Estimates from a network trained on simulations for possibly hypothetical materials (not first-principles results).

MgFe₄Al₈ intermetallic (space group I4/mmm) by ML-GGA-PBEsol => bulk resistivity at room temperature 23.4 uOhm cm
Hf3Cu4Fe2 (space group P-6m2) by ML-r²SCAN => bulk resistivity at room temperature 49 uOhm cm
Fe₄Sn₆Rh₅ intermetallic (space group Pmm2) by ML-PBEsol + spin-orbit coupling => bulk resistivity at room temperature 50 uOhm cm
PaNbTcOs intermetallic (space group C2/m) by ML-PBEsol + spin-orbit coupling => bulk resistivity at room temperature 28.5 uOhm cm
K₁₄Mn₂NbIn₇Pt₁₄ (space group Cm) by ML-r²SCAN => bulk resistivity at room temperature 71 uOhm cm
V3P4 (space group P42/nmc) by ML-r²SCAN => bulk resistivity at room temperature 84 uOhm cm
Pb3Sn (space group P63/mmc) by ML-r²SCAN => bulk resistivity at room temperature 32.4 uOhm cm
Ti2CuZn (space group P4/mmm) by ML-r²SCAN => bulk resistivity at room temperature 28.0 uOhm cm
PtNi2 (space group P63/mmc) by ML-r²SCAN => bulk resistivity at room temperature 5.6 uOhm cm
ordered TiAl₀.₅In₀.₅ (space group R3̄m) by ML-r²SCAN => bulk resistivity at room temperature 33.2 uOhm cm
YGa₃ intermetallic (space group I4/mmm) by ML-r²SCAN => bulk resistivity at room temperature 20.2 uOhm cm
SrY₄Zn₄Ge₃Ru₃ (space group P4mm) by ML-r²SCAN => bulk resistivity at room temperature 53 uOhm cm
dysprosium bismuth telluride (Dy₆Bi₉Te₂₀) (space group Imm2) by ML-PBEsol + spin-orbit coupling => bulk resistivity at room temperature 143 uOhm cm
calcium rhodium germanide (Ca₅Rh₆Ge₆) (space group Im3̄m) by ML-r²SCAN => bulk resistivity at room temperature 36.7 uOhm cm
molybdenum nitride (Mo₃N₂) (space group P6₃/mcm) by ML-GGA-PBEsol => bulk resistivity at room temperature 35.4 uOhm cm
ordered HfSbTe₀.₆Se₀.₄ (space group Pm) by ML-r²SCAN => bulk resistivity at room temperature 57 uOhm cm
Cr₈C₃Sr₂ (space group C2/m) by ML-r²SCAN => bulk resistivity at room temperature 109 uOhm cm
NbZn₆In₂Pd₆ intermetallic (space group P3̄m1) by ML-r²SCAN => bulk resistivity at room temperature 25.9 uOhm cm
yttrium hafnium niobium boride (YHfNbB₆) (space group R3m) by ML-r²SCAN => bulk resistivity at room temperature 9.3 uOhm cm
BaMg₅Ge₉Ir₃ (space group Pmc2₁) by ML-r²SCAN => bulk resistivity at room temperature 69 uOhm cm
Y₆B₃As₂P₄ (space group Pc) by ML-r²SCAN => bulk resistivity at room temperature 42.2 uOhm cm
W₃Pt intermetallic (space group P4/mmm) by ML-r²SCAN => bulk resistivity at room temperature 16.3 uOhm cm
magnesium zirconium titanium nitride (MgZr₈Ti₉N₁₅) (space group P4̄m2) by ML-r²SCAN => bulk resistivity at room temperature 40.5 uOhm cm
Hf₅BiAsH₄ (space group P3̄m1) by ML-PBEsol + spin-orbit coupling => bulk resistivity at room temperature 37.6 uOhm cm